Surrogate-model predictions

Compound  Case  Functional  E_bind (positive = bound) for Ca_La[-1] + F_i[0] ⇌ (Ca_La–F_i)[-1] [eV]
A-type lanthanum oxide  fluorine interstitial next to substitutional calcium on the lanthanum site  surrogate DFT-HSE06  0.3